ML estimates for materials that may not exist (not calculations)

When orthorhombic Cs3 H13 K4 Mg3 [Cmce] is calculated with ML-GW (G₀W₀@r2SCAN), the predicted band gap Eg is 5.5 eV.